# Properties predicted by machine learning for possibly hypothetical materials (not calculations)

Compound; Symmetry; Case; Method; Remark; Ionisation energy [eV]
AgCu₂TaSe₄(001) surface; Pma2; -; ML-r2SCAN+rVV10; -; 4.96
PbZr₃O₈(201) surface; P2/m; -; ML-r2SCAN+rVV10; -; 7.16
Li2CeYTe4; R3; (11-20) surface; ML-r2SCAN+rVV10; -; 4.56
LiGeO2F; Pm; (10-1) surface; ML-r2SCAN meta-GGA; -; 7.68
PrBiSc₂(BO₃)₄(011̄8) surface; R3̄; -; ML-r2SCAN meta-GGA; 4f levels left out; 6.25
ZrHfO4; I41/amd; (101) surface; ML-r2SCAN meta-GGA; -; 7.12
RaSc(BO₃)F₂(0001) surface; P6̄2c; -; ML-r2SCAN meta-GGA; -; 5.46
NaMgAs; F-43m; (110) surface; ML-r2SCAN+rVV10; -; 4.18
Sr₃Er₂Sn₂O₅(100) surface; Pbca; -; ML-r2SCAN meta-GGA; 4f levels left out; 3.04
Y₂Ge₃S₉(112̄0) surface; P6₃/mcm; -; ML-r2SCAN meta-GGA; -; 6.14
Bi₂MgZrO₆(112) surface; P2₁/c; -; ML-r2SCAN+rVV10; -; 5.80
Al₃O₄F(010) surface; Cmcm; -; ML-r2SCAN meta-GGA; -; 8.26
CaAsP(110) surface; C2; -; ML-r2SCAN+rVV10; -; 3.90
K₂MgZnH₂F₄(103) surface; I4/mmm; -; ML-r2SCAN+rVV10; -; 5.02
Na4ScF7; F-43m; (110) surface; ML-r2SCAN meta-GGA; -; 7.71
HfOTe(110) surface; P4/nmm; -; ML-r2SCAN+D4; -; 4.98
Na2W2O7; P-1; (10-1) surface; ML-r2SCAN meta-GGA; -; 7.03
KCs₃Cr₂B₂Te₁₂(112) surface; P4̄m2; -; ML-r2SCAN meta-GGA; -; 4.26
Cs₃Ca₂CdF₉(101̄3) surface; P3̄m1; -; ML-r2SCAN meta-GGA; -; 6.97
SrAgScSe₃(0001) surface; P3̄m1; -; ML-r2SCAN meta-GGA; -; 5.05
Pb₃MgS₄(100) surface; I4̄3m; -; ML-r2SCAN+rVV10; -; 4.72
AuGaI4; P2/c; (211) surface; ML-r2SCAN+D4; -; 6.21
Cs2AgUBr6; I4/m; (100) surface; ML-r2SCAN+rVV10; -; 4.24
Eu₆ZnCu₂As₂P₄(011) surface; P1̄; -; ML-r2SCAN+rVV10; -; 2.86